Estimated by a model fitted to DFT

With estimated r2SCAN+rVV10, we obtain for cubic ZrB12 (100) on tetragonal ZnP2 (001) (remark: this method failed a lab check: work of separation) a work of separation of 2.3 J/m2.
With estimated r2SCAN+rVV10, we obtain for P42/mnm Ti2N(110) on P63/mmc PdTe(10-11) a work of separation of 3.6 J/m2.
With estimated r2SCAN+rVV10, we obtain for R-3m RbHoSe2(10-11) on Pnma Ca2SiO4(100) a work of separation of 0.8 J/m2.
Calculations on Pmc21 AlGaN2(100) [wurtzite (11-20)] on P42/mnm GeO2(100) with estimated r2SCAN+rVV10 yield a work of separation of 1 J/m2.
Calculations on rhombohedral Bi (01-12) on zinc-blende ZnTe (110) with estimated r2SCAN+rVV10 (remark: this method failed a lab check: work of separation) yield a work of separation of 0.3 J/m2.
Calculations on cubic LiZn (111) on hexagonal Nb3Te4 (10-10) with estimated r2SCAN+rVV10 yield a work of separation of 1.2 J/m2.
With estimated r2SCAN+rVV10, we obtain for hexagonal Pt2Ge (11-21) on orthorhombic Ge2ON2 (100) (remark: this method failed a lab check: work of separation) a work of separation of 2.2 J/m2.
With estimated r2SCAN+rVV10, we obtain for cubic Ca (110) on tetragonal SnO (001) (remark: this method failed a lab check: work of separation) a work of separation of 0.7 J/m2.